Estimated by a model fitted to DFT

zinc-blende GeSi, O substitutional on Ge complexed with a Si vacancy, modeled as an ordered alloy by ML-HSE06 (remark: shallow levels aren't counted) → transition level below conduction band (+1/0) 0.96 eV
c-indium(III) oxide, Se substitutional on O complexed with a Zr substitutional on In by ML-HSE06 → binding energy (positive if they attract) (Se_O(+4) + Zr_In(+1) → Se_O–Zr_In(+5)) -1.28 eV